According to ML-r2SCAN+rVV10, a (0001)-oriented surface of W7Zr in R-3m has an electron work function of 3.5 eV.